Neural-network predictions for real and hypothetical materials:

Zr3Ni2IrAl3 (P-62m) was studied in ML-r2SCAN meta-GGA, where its bulk modulus equals 155 GPa.
amorphous GeSbTe (atomic ratio Ge:Sb:Te = 34:32:34) was studied in ML-HSE06 hybrid DFT (remark: a learned potential made the glass), where its estimated gap without tail states equals 1.19 eV.
the Al0.875Ga0.125As0.625P0.375/Al0.25Ga0.75As0.0625P0.9375 heterojunction, (001) orientation, at the in-plane lattice constant of GaAs was studied in ML-HSE06 with spin–orbit coupling (remark: this method failed a lab check), where its hole barrier from the first layer into the second equals -0.21 eV.
Within ML-r2SCAN+rVV10, the Fe–Sb antisite pair in K4FeSb3S8 (P-1) (charge: 0) is found to have an energy to exchange two nearby atoms of 1.10 eV.
LiZnIn7Te8 (P21) was studied in ML-HSE06 hybrid DFT, where its estimated band gap equals 1.16 eV.
Within ML-r2SCAN meta-GGA, BaReO4 (I41/a) is found to have a bulk modulus of 62 GPa.
Within ML-r2SCAN on a learned potential's paths, V_Ti migration in Ti3ScC2 (R-3m) (path: the easiest) is found to have a migration barrier of 2.71 eV.
Within an ML model of a dielectric-dependent hybrid with spin–orbit coupling, NaNbO3/Sr0.5Pb0.5HfO3 on LaScO3(001) (remark: this method failed a lab check) is found to have an electron barrier from the first layer into the second of 1.72 eV.